Rough figures, taken from calculations and perturbed at random

Task: estimate the approximate DFT-HSE06 result for a B_Si-C_Si pair in 4H-carborundum.
Answer: binding energy (positive if they attract) (B_Si(-1) + C_Si(0) → B_Si–C_Si(-1)) -0.13 eV

Task: estimate the approximate DFT-HSE06 result for a Ge_Al-V_N pair in AlN (aluminium nitride).
Answer: binding energy (positive if they attract) (Ge_Al(-1) + v_N(-1) → Ge_Al–v_N(-2)) 2.69 eV

Task: estimate the approximate DFT-HSE06 result for La on Hf's site next to Si on Hf's site in monoclinic HfO2 (space group P21/c) (remark: some electrons of La_Hf–Si_Hf(-3) may be the host's own; some electrons of Si_Hf(-2) may be the host's own).
Answer: binding energy (positive if they attract) (La_Hf(-1) + Si_Hf(-2) → La_Hf–Si_Hf(-3)) -0.2 eV

Q: What does approximate DFT-HSE06 give for a Ge_Y-V_O pair in C-type yttrium(III) oxide?
A: The binding energy (positive if they attract) (Ge_Y(+1) + v_O(+2) → Ge_Y–v_O(+3)) is 0.62 eV.

Q: What does approximate DFT-HSE06 give for an Al_Ge-In_Ge pair in Ge (germanium)?
A: The binding energy (positive if they attract) (Al_Ge(-1) + In_Ge(-1) + h⁺ → Al_Ge–In_Ge(-1)) is -0.32 eV.

Task: estimate the approximate DFT-HSE06 result for an O_N-V_N pair in hexagonal boron nitride (remark: O_N–v_N(+1) has rearranged away from the named sites; O_N–v_N can rearrange into a lower defect).
Answer: binding energy (positive if they attract) (Fermi level at mid-gap) -0.28 eV

Task: estimate the approximate DFT-HSE06 result for a Si_Ga-Zn_Ga pair in CuAu-type InGaAs2 (an ordered alloy).
Answer: binding energy (positive if they attract) (between neutral defects) 0.67 eV

Task: estimate the approximate DFT-HSE06 result for an Al_Ga-F_i pair in GaN (gallium(III) nitride) (remark: Al_Ga–F_i can rearrange into a lower defect; F_i can rearrange into a lower defect).
Answer: binding energy (positive if they attract) (Al_Ga(0) + F_i(-1) → Al_Ga–F_i(-1)) 0.34 eV

Q: What does approximate DFT-HSE06 give for a N_O-Zr_Al pair in sapphire (aluminium oxide)?
A: The binding energy (positive if they attract) (Fermi level at the conduction band's bottom) is -0.3 eV.

Task: estimate the approximate DFT-HSE06 result for a N_O-Sn_Si pair in alpha-quartz silicon dioxide (space group P3_221).
Answer: binding energy (positive if they attract) (between neutral defects) 0.73 eV

Q: What does approximate DFT-HSE06 give for a V_Te-V_Zn pair in ZnTe (zinc telluride) (remark: v_Te can rearrange into a lower defect)?
A: The binding energy (positive if they attract) (v_Te(0) + v_Zn(-2) → v_Te–v_Zn(-2)) is 0.89 eV.

Q: What does approximate DFT-HSE06 give for a Cl_Te-P_Te pair in CdTe (cadmium(II) telluride) (remark: the host may rearrange around Cl_Te–P_Te(+2); the host may rearrange around P_Te(+1))?
A: The binding energy (positive if they attract) (Cl_Te(+1) + P_Te(+1) → Cl_Te–P_Te(+2)) is 0.05 eV.

Task: estimate the approximate DFT-HSE06 result for a V_O-H_i pair in rutile titania (space group P4_2/mnm) (remark: sensitive to the host's soft mode; the atom fills the vacancy).
Answer: binding energy (positive if they attract) (between neutral defects) 0.67 eV

Q: What does approximate DFT-HSE06 give for a Mg_In-Sn_In pair in InP (indium(III) phosphide)?
A: The binding energy (positive if they attract) (Mg_In(-1) + Sn_In(+1) → Mg_In–Sn_In(0)) is 0.05 eV.

Task: estimate the approximate DFT-HSE06 result for a W_Hf-V_Zr pair in HfZrO4 (hafnium zirconate) (space group Pc) (an ordered alloy) (remark: some electrons of W_Hf–v_Zr(-8) may be the host's own; W_Hf–v_Zr(-8) may not be converged; the host may rearrange around W_Hf–v_Zr(-8); some electrons of W_Hf(-4) may be the host's own; v_Zr can rearrange into a lower defect; a level of W_Hf–v_Zr may be missing).
Answer: binding energy (positive if they attract) (W_Hf(-4) + v_Zr(-4) → W_Hf–v_Zr(-8)) -1.26 eV

Task: estimate the approximate DFT-HSE06 result for a F_O-Zn_In pair in c-indium sesquioxide.
Answer: binding energy (positive if they attract) (F_O(+1) + Zn_In(0) → F_O–Zn_In(+1)) 0.63 eV

Q: What does approximate DFT-HSE06 give for an Al_Zr-Cl_O pair in m-zirconium oxide (remark: the host may rearrange around Al_Zr–Cl_O(+4); the host may rearrange around Al_Zr(+1); the host may rearrange around Cl_O(+3))?
A: The binding energy (positive if they attract) (Al_Zr(+1) + Cl_O(+3) → Al_Zr–Cl_O(+4)) is 1.98 eV.

Task: estimate the approximate DFT-HSE06 result for S on O's site next to S on O's site in beta-Ga2O3 (space group C2/m).
Answer: binding energy (positive if they attract) (between neutral defects) 0.27 eV

Q: What does approximate DFT-HSE06 give for a Zn_Sn-Zn_Sn pair in rutile stannic oxide (remark: the host may rearrange around Zn_Sn–Zn_Sn(0))?
A: The binding energy (positive if they attract) (Zn_Sn(0) + Zn_Sn(0) → Zn_Sn–Zn_Sn(0)) is 2.07 eV.

Task: estimate the approximate DFT-HSE06 result for a Cl_S-V_S pair in 2H-molybdenum(IV) sulfide (space group P6_3/mmc) (remark: Cl_S–v_S(+1) has its parts in two layers).
Answer: binding energy (positive if they attract) (Cl_S(+1) + v_S(0) → Cl_S–v_S(+1)) -0.41 eV

Task: estimate the approximate DFT-HSE06 result for a Bi_Si-Sn_Si pair in Si (elemental silicon).
Answer: binding energy (positive if they attract) (between neutral defects) -0.06 eV

Task: estimate the approximate DFT-HSE06 result for a H_i-H_i pair in GaSb (gallium(III) antimonide).
Answer: binding energy (positive if they attract) (Fermi level at the valence band's top) 0.67 eV

Task: estimate the approximate DFT-HSE06 result for a Be_Ga-Ga_As pair in GaAs (gallium(III) arsenide).
Answer: binding energy (positive if they attract) (between neutral defects) 1.13 eV

Q: What does approximate DFT-HSE06 give for a F_O-Hf_La pair in hexagonal lanthanum(III) oxide (space group P-3m1)?
A: The binding energy (positive if they attract) (F_O(+1) + Hf_La(+1) → F_O–Hf_La(+2)) is -0.29 eV.

Task: estimate the approximate DFT-HSE06 result for an O_As-Te_As pair in AlAs (aluminium arsenide) (remark: the host may rearrange around O_As–Te_As(0)).
Answer: binding energy (positive if they attract) (O_As(-1) + Te_As(+1) → O_As–Te_As(0)) 1.38 eV

Q: What does approximate DFT-HSE06 give for Al on Si's site next to Al on Si's site in ZrSiO4 (space group I41/amd)?
A: The binding energy (positive if they attract) (Al_Si(0) + Al_Si(0) → Al_Si–Al_Si(0)) is 0.6 eV.

Q: What does approximate DFT-HSE06 give for a B_Si-B_Si pair in β-trisilicon tetranitride (remark: the host may rearrange around B_Si–B_Si(0))?
A: The binding energy (positive if they attract) (between neutral defects) is 1.04 eV.

Task: estimate the approximate DFT-HSE06 result for a S_P-Zn_Ga pair in GaP (gallium(III) phosphide).
Answer: binding energy (positive if they attract) (S_P(+1) + Zn_Ga(-1) → S_P–Zn_Ga(0)) 0.39 eV

Q: What does approximate DFT-HSE06 give for an Al_Zn-V_Zn pair in ZnSe (zinc(II) selenide) (remark: the host may rearrange around Al_Zn–v_Zn(+1))?
A: The binding energy (positive if they attract) (Al_Zn(+1) + v_Zn(0) → Al_Zn–v_Zn(+1)) is 0.26 eV.

Task: estimate the approximate DFT-HSE06 result for an As_Si-V_Ge pair in zinc-blende SiGe (space group F-43m) (an ordered alloy) (remark: As_Si–v_Ge(-1) can rearrange into a lower defect; v_Ge(-1) can rearrange into a lower defect).
Answer: binding energy (positive if they attract) (Fermi level at mid-gap) 1.5 eV